Surrogate-model predictions

cubic Rb2PtCl6(111) with a cubic Mo3Si(111) overlayer by ML-predicted r2SCAN+rVV10 (remark: this method failed a lab check: work of separation) -> work of separation 1.64 J/m²
cubic BaF2(111) with a cubic Cu3Au(110) overlayer by ML-predicted r2SCAN+rVV10 (remark: this method failed a lab check: work of separation) -> work of separation 0.69 J/m²
cubic InAs(100) with a rock-salt LiF(100) overlayer by ML-predicted r2SCAN+rVV10 -> work of separation 0.29 J/m²
MoSi2-type TaNi2(110) with a trigonal Co2AlSi2(01-11) overlayer by ML-predicted r2SCAN+rVV10 -> work of separation 3.91 J/m²
trigonal AlPO4(0001) with a cubic LaMg(111) overlayer by ML-predicted r2SCAN+rVV10 (remark: this method failed a lab check: work of separation) -> work of separation 2.31 J/m²
rhombohedral HgIn(01-12) with a hexagonal Ti(0001) overlayer by ML-predicted r2SCAN+rVV10 -> work of separation 2.85 J/m²
monoclinic Sr2Ru3O10(10-1) with a cubic Fe(100) overlayer by ML-predicted r2SCAN+rVV10 -> work of separation 3.95 J/m²
orthorhombic Ru2Si(001) with a trigonal Sc2C(01-11) overlayer by ML-predicted r2SCAN+rVV10 -> work of separation 3.49 J/m²
cubic ZnS(100) with a tetragonal Cr5B3(001) overlayer by ML-predicted r2SCAN+rVV10 (remark: this method failed a lab check: work of separation) -> work of separation 3.25 J/m²
hexagonal ZrB2(11-20) with a fcc Pd(100) overlayer by ML-predicted r2SCAN+rVV10 -> work of separation 4.54 J/m²
tetragonal Sr3Ti2O7(001) with a kesterite Cu2ZnSnS4(001) overlayer by ML-predicted r2SCAN+rVV10 -> work of separation 1.11 J/m²
tetragonal Ta2Si(112) with a hexagonal Cd(0001) overlayer by ML-predicted r2SCAN+rVV10 -> work of separation 2.14 J/m²
orthorhombic NiSi(001) with a cubic Fe4N(100) overlayer by ML-predicted r2SCAN+rVV10 -> work of separation 4.12 J/m²
cubic BaS(100) with a tetragonal Ni2B(211) overlayer by ML-predicted r2SCAN+rVV10 (remark: this method failed a lab check: work of separation) -> work of separation 1.06 J/m²
cubic LaZn(111) with a fcc Pd(111) overlayer by ML-predicted r2SCAN+rVV10 -> work of separation 3.79 J/m²
2H-AgAlO2(10-10) with a tetragonal InGaAs2(100) [zincblende (110)] overlayer by ML-predicted r2SCAN+rVV10 -> work of separation 0.68 J/m²
cubic La(111) with a tetragonal Ir3Si(001) overlayer by ML-predicted r2SCAN+rVV10 -> work of separation 4.43 J/m²
hexagonal GaN(0001)A with an orthorhombic RuB2(100) overlayer by ML-predicted r2SCAN+rVV10 (remark: this method failed a lab check: work of separation) -> work of separation 2.97 J/m²
cubic SnF3(100) with a cubic Sc3InN(100) overlayer by ML-predicted r2SCAN+rVV10 (remark: this method failed a lab check: work of separation) -> work of separation 3.87 J/m²
tetragonal CuBSe2(101) with a hexagonal Mg(10-10) overlayer by ML-predicted r2SCAN+rVV10 (remark: this method failed a lab check: work of separation) -> work of separation 1.15 J/m²
P3121 Te(10-10) on Pm-3m LaAlO3(110) by ML-predicted r2SCAN+rVV10 -> work of separation 0.36 J/m²
tetragonal CuAl2(211) with a tetragonal PdHg(101) overlayer by ML-predicted r2SCAN+rVV10 -> work of separation 2.53 J/m²
zircon-type GdVO4(100) with an A15 Nb3Au(111) overlayer by ML-predicted r2SCAN+rVV10 (remark: this method failed a lab check: work of separation) -> work of separation 2.26 J/m²
tetragonal CdSnAs2(110) with a β-KBiS2(10-14) overlayer by ML-predicted r2SCAN+rVV10 -> work of separation 0.51 J/m²